These calculated values have been blurred a little, so none is exact

approximate DFT-HSE06 gives a substitutional aluminum impurity at the hafnium site adjacent to a substitutional strontium impurity at the hafnium site in monoclinic hafnium(IV) oxide (P2₁/c) (remark: the host may rearrange around Al_Hf–Sr_Hf(+1); a lower state of Al_Hf–Sr_Hf(+1) may be missing; the host may rearrange around Al_Hf–Sr_Hf(0)) a donor level (1+/0) above Ev of 0.66 eV. approximate DFT-HSE06 gives a substitutional calcium impurity at the gallium site adjacent to a substitutional iron impurity at the gallium site in beta-gallium sesquioxide (C2/m) a donor level (1+/0) above Ev of 1.13 eV. approximate DFT-HSE06 gives Be on C's site next to Be on C's site in C (Fd-3m) a donor level (1+/0) above Ev of 0.17 eV. approximate DFT-HSE06 predicts that a substitutional nitrogen impurity at the oxygen site adjacent to a substitutional nitrogen impurity at the oxygen site in wurtzite zinc monoxide has a transition level (2+/1-) above Ev of 1.55 eV. approximate DFT-HSE06 gives Al on Si's site next to C on Si's site in beta-Si3N4 (P63/m) an acceptor ionization energy (0/1-) of 0.92 eV. approximate DFT-HSE06 predicts that As on N's site next to interstitial Ga in wurtzite GaN (P63mc) has a transition level (3+/1+) above Ev of 2.08 eV. approximate DFT-HSE06 predicts that a substitutional oxygen impurity at the nitrogen site adjacent to a substitutional silicon impurity at the boron site in h-boron nitride has a donor level (1+/0) above Ev of 2.22 eV. approximate DFT-HSE06 predicts that a substitutional boron impurity at the magnesium site adjacent to a substitutional lithium impurity at the magnesium site in rock salt magnesium monoxide has a donor level (1+/0) above Ev of 0.57 eV. approximate DFT-HSE06 predicts that a substitutional aluminum impurity at the zirconium site adjacent to a substitutional germanium impurity at the zirconium site in m-zirconium(IV) oxide (remark: the host may rearrange around Al_Zr–Ge_Zr(+1); the host may rearrange around Al_Zr–Ge_Zr(+2)) has a double donor level (2+/1+) above Ev of 0.13 eV. approximate DFT-HSE06 gives a substitutional magnesium impurity at the aluminum site adjacent to an oxygen vacancy defect in sapphire (aluminum(III) oxide) an acceptor ionization energy (0/1-) of 4.37 eV. approximate DFT-HSE06 predicts that a substitutional nitrogen impurity at the oxygen site adjacent to an oxygen vacancy defect in ordered Hf₀.₅Zr₀.₅O₂ (Pc) (alloy with ordered site occupancy) (remark: a level of N_O–v_O may be missing) has a double acceptor level (1-/2-) above Ev of 5.01 eV. approximate DFT-HSE06 predicts that a germanium substitutional adjacent to a platinum substitutional in diamond cubic elemental silicon (Fd-3m) has an acceptor ionization energy (0/1-) of 0.85 eV. approximate DFT-HSE06 predicts that a substitutional iron impurity at the titanium site adjacent to an oxygen vacancy defect in tetragonal strontium titanium trioxide (I4/mcm) (remark: sensitive to the host's soft mode; the perfect host can distort, which the reference lacks) has a donor level (1+/0) above Ev of 2.32 eV. approximate DFT-HSE06 gives a tin vacancy defect in rutile tin(IV) oxide (remark: v_Sn(0) can rearrange into a lower defect; the host may rearrange around v_Sn(0); the host may rearrange around v_Sn(-1); v_Sn can rearrange into a lower defect) an acceptor ionization energy (0/1-) of 2.14 eV. approximate DFT-HSE06 predicts that a titanium vacancy defect adjacent to hydrogen in an interstitial position in rutile (titanium(IV) oxide) (remark: sensitive to the host's soft mode; the host may rearrange around v_Ti–H_i(+1)) has a transition level (1+/3-) above Ev of 1.16 eV. approximate DFT-HSE06 gives a substitutional boron impurity at the silicon site adjacent to a nitrogen-on-oxygen antisite in sinoite (disilicon dinitride oxide) a double donor level (2+/1+) above Ev of 0.14 eV.